ML estimates (not first-principles results).

Calculations on amorphous Al₂O₃–GeO₂ (55 mol% Al₂O₃, 45 mol% GeO₂) with ML-r²SCAN with HSE06's shift (remark: a learned potential made the glass; this method failed a lab check) yield a predicted Tauc gap energy ET of 4.69 eV.

Calculations on amorphous Al70Co30 oxide with ML-r²SCAN with HSE06's shift (remark: a learned potential made the glass; this method failed a lab check) yield a predicted Tauc gap energy ET of 4.17 eV.

Calculations on amorphous Te₃₉As₂₈Sb₂₂Si₁₁ with ML-r²SCAN with HSE06's shift (remark: a learned potential made the glass; this method failed a lab check) yield a predicted Tauc gap energy ET of 0.69 eV.

With ML-r²SCAN with HSE06's shift, we obtain for amorphous Nb₂O₅–TiO₂–Sc₂O₃–ZrO₂ (34.5 mol% Nb₂O₅, 43.2 mol% TiO₂, 9.4 mol% Sc₂O₃, 12.9 mol% ZrO₂) (remark: a learned potential made the glass; this method failed a lab check) a predicted Tauc gap energy ET of 4.18 eV.

Calculations on amorphous Te₄₈Si₃₄Ga₁₈ with ML-r²SCAN with HSE06's shift (remark: a learned potential made the glass; this method failed a lab check) yield a predicted Tauc gap energy ET of 1.04 eV.

Calculations on amorphous In13Te61Se26 with ML-r²SCAN with HSE06's shift (remark: a learned potential made the glass; this method failed a lab check) yield a predicted Tauc gap energy ET of 0.67 eV.

Calculations on amorphous Ge23Sb34Te43 with ML-r²SCAN with HSE06's shift (remark: a learned potential made the glass; this method failed a lab check) yield a predicted Tauc gap energy ET of 0.39 eV.

Calculations on amorphous Si68Ge27P5 oxide with ML-r²SCAN with HSE06's shift (remark: a learned potential made the glass; this method failed a lab check) yield a predicted Tauc gap energy ET of 5.97 eV.